compound & space group & method & mean electron mass [electron masses] \\
\hline
FeN3O2Cl2 & No. 1 & ML-r²SCAN+rVV10 & 26.6 \\